Machine-learning estimates, not calculations

compound	symmetry	system	functional	remark	result
wurtzite AlN	P63mc	As on N's site next to interstitial C	surrogate HSE06	-	association energy (Fermi level at the conduction band minimum, energy released on pairing) 0.49 eV
zincblende InP	F-43m	P–Ga defect pair (P_In–Ga_P)	estimated HSE06	-	association energy ((Ga_P-P_In)[+2] from Ga_P[0] + P_In[+2], energy released on pairing) 1.26 eV
zincblende GaP	-	S–C defect pair (S_P–C_Ga)	ML-HSE06	-	association energy (neutral pair from neutral constituents, energy released on pairing) 1.93 eV
monoclinic Ga₂O₃	-	Co–Si defect pair (Coᵢ–Si_Ga)	estimated HSE06	-	association energy ((Si_Ga-Coᵢ)[+3] from Si_Ga[+1] + Coᵢ[+2], energy released on pairing) -0.84 eV
anatase (TiO₂)	-	Y–Ba defect pair (Y_Ti–Ba_Ti)	ML-HSE06	-	association energy (Fermi level at the host's own trapped hole's level, energy released on pairing) -0.28 eV
hexagonal BN	-	N–Mo defect pair (N_B–Mo_B)	estimated HSE06	-	association energy ((Mo_B-N_B)[+2] from Mo_B[+1] + N_B[+1], energy released on pairing) 0.28 eV
monoclinic HfO₂	-	Na–N defect pair (Na_Hf–N_O)	ML-HSE06	-	association energy ((N_O-Na_Hf)[+4] from N_O[+4] + Na_Hf[0], energy released on pairing) 3.35 eV
zircon-type HfSiO₄	-	Fe–B defect pair (Fe_Hf–B_Si)	estimated HSE06	-	association energy (Fermi level at the conduction band minimum, energy released on pairing) -0.64 eV
B4 ZnO	-	H–Cu defect pair (Hᵢ–Cuᵢ)	ML-estimated HSE06	-	association energy ((Cuᵢ-Hᵢ)[+3] from Cuᵢ[+2] + Hᵢ[+1], energy released on pairing) -0.9 eV
α-Al₂O₃	R-3c	Cu–Ti defect pair (Cuᵢ–Ti_Al)	ML-predicted HSE06	shallow levels aren't counted	(+2/+1) level relative to the valence band maximum 3.56 eV
MoS2	P63/mmc	P migration by the interstitial mechanism, bulk 2H, charge +1	ML-r2SCAN	-	migration barrier 0.93 eV
4H-SiC	-	Fe–P defect pair (Feᵢ–P_Si)	ML-predicted HSE06	shallow levels aren't counted	(+2/+1) level relative to the valence band maximum 1.54 eV